Estimates for ideal, clean interfaces

According to ML-predicted r2SCAN+rVV10, hexagonal SrCuAs(10$\bar{1}$0) on cubic barium oxide (100) has a separation work of 0.7 J/m².
At the ML-predicted r2SCAN+rVV10 level, cubic tantalum nitride (100) on orthorhombic Y$_{4}$C$_{5}$(010) shows a separation work of 2.6 J/m².